Surrogate-model predictions

{"compound": "film of V(110) on Li2SiO3(100)", "method": "ML-predicted r2SCAN+rVV10", "remark": "this method failed a lab check: a work of adhesion's change between two substrates", "interface separation energy [J/m^2]": 0.89}
{"compound": "P-3m1 MgO2H2(0001) on Fm-3m RbI(100)", "method": "ML-predicted r2SCAN+rVV10", "work of separation per unit area [J/m^2]": 0.26}
{"compound": "film of Sr(111) on La-ended La2SiO5(010)", "method": "ML-predicted r2SCAN+rVV10", "remark": "this method failed a lab check: a work of adhesion's change between two substrates", "interface separation energy [J/m^2]": 0.76}
{"compound": "CuAlTe2(001)/MoO3(100) interface", "method": "ML-predicted r2SCAN+rVV10", "work of separation per unit area [J/m^2]": 0.16}
{"compound": "film of Rh(111) on MoSi-ended Mo3Si(001)", "method": "ML-predicted r2SCAN+rVV10", "remark": "this method has passed no lab check, and failed one on pairs that react", "interface separation energy [J/m^2]": 4.86}
{"compound": "Mo3Al2C(110)/ThTe(110) interface", "method": "ML-predicted r2SCAN+rVV10", "work of separation per unit area [J/m^2]": 2.5}
{"compound": "TiN(001) on CaWO4(112) (scheelite structure)", "method": "ML-predicted r2SCAN+rVV10", "remark": "this method failed a lab check: a work of adhesion's change between two substrates", "interface separation energy [J/m^2]": 0.75}
{"compound": "BAs(111)B/BaTiSi3O9(0001) interface", "method": "ML-predicted r2SCAN+rVV10", "work of separation per unit area [J/m^2]": 1.31}
{"compound": "Fd-3m Ge(111) on Fm-3m Na2O(111)", "method": "ML-predicted r2SCAN+rVV10", "work of separation per unit area [J/m^2]": 0.57}
{"compound": "IrO2(110)/Sc4C3(100) interface", "method": "ML-predicted r2SCAN+rVV10", "remark": "this method failed a lab check: work of separation", "work of separation per unit area [J/m^2]": 4.56}
{"compound": "Ta5Ge3(101)/ZnO(11-20) interface", "method": "ML-predicted r2SCAN+rVV10", "remark": "this method failed a lab check: work of separation", "work of separation per unit area [J/m^2]": 2.47}
{"compound": "Pt2Ge(10-10)/TiSi(001) interface", "method": "ML-predicted r2SCAN+rVV10", "work of separation per unit area [J/m^2]": 3.82}